Estimated by a model fitted to DFT

1. cubic cobalt disilicide (110)/hexagonal Hf5Si3(10-10) junction: surrogate r2SCAN+rVV10 ideal work of separation (W_sep) 4.02 J m-2
2. tetragonal titanium diantimonide (110)/tetragonal MnPd(001) junction: surrogate r2SCAN+rVV10 ideal work of separation (W_sep) 2.69 J m-2
3. Cu3Au(111)/yttrium hexaboride (111) (calcium hexaboride structure): surrogate r2SCAN+rVV10 (remark: this method has passed no lab check, and failed one on pairs that react) separation work 1.9 J m-2
4. tetragonal XeIF7(001)/rhombohedral barium hexafluorotitanate (10-10) junction: surrogate r2SCAN+rVV10 ideal work of separation (W_sep) 0.24 J m-2